Within ML-DFT-r2SCAN, ZnGaAlO4 (zinc gallium aluminum oxide) (P3m1, no. 156) (remark: without LO-TO splitting) is found to have a top zone-centre optical mode of 760 cm⁻¹. The (331) surface of V2Ir6P (vanadium iridium phosphide) (Fm-3m, no. 225) was studied in ML-DFT-r2SCAN, where its workfunction equals 4.9 eV. Within ML-r2SCAN+rVV10 with HSE06 band edges, a tetragonal MgAs4(101)/rhombohedral MnTiO3(01-12) junction is found to have a ΔEv (MgAs4 relative to MnTiO3) of 1.5 eV. Sc4AlCrO9 (P-1) was studied in ML-DFT-HSE06, where its high-frequency relative permittivity equals 4.1. Al5Mg6Na5S20Zn4 (I-4, no. 82) was studied in ML-DFT-r2SCAN, where its ε_elec from r2SCAN equals 4.0. Within ML-DFT-r2SCAN, calcium selenate (Cmcm, no. 63) (temperature: 300 K) is found to have a lattice thermal conductivity κ_pure of isotopically pure material of 5 W/m·K. Y at the Ba position (Y_Ba) in BaMg2P2 (barium magnesium phosphide) (P-3m1, no. 164) was studied in ML-r2SCAN+rVV10 with HSE06 band edges (remark: further charges may be stable), where its charge-state transition level (+1/0) referenced to the VBM equals 1.8 eV. Within ML-DFT-r2SCAN, Sc2RuIrMg4 intermetallic (Amm2, no. 38) is found to have a plasma energy of 3.4 eV. Cu4Ga10GeSn2Y2 (P4mm, no. 99) was studied in ML-DFT-r2SCAN, where its K0 equals 82 GPa. In0.5625Al0.4375As0.125P0.875/Si0.90625Sn0.09375 on Si0.72Ge0.28(001) was studied in ML-HSE06 with spin–orbit coupling (remark: this method failed a lab check), where its ΔEv (In0.5625Al0.4375As0.125P0.875 relative to Si0.90625Sn0.09375) equals -0.4 eV. GaAs0.5625P0.4375/In0.4375Ga0.5625As0.875P0.125, (001) orientation, at the in-plane lattice constant of Al0.25Ga0.75P was studied in ML-HSE06 with spin–orbit coupling (remark: this method failed a lab check), where its ΔEc (In0.4375Ga0.5625As0.875P0.125 relative to GaAs0.5625P0.4375) equals -0.5 eV. Within ML-RPBE, the (20-1) surface of AlNi3BiO6 (aluminum nickel bismuth oxide) (C2/m, no. 12) is found to have a CH3 adsorption energy (RPBE) of 1.1 eV.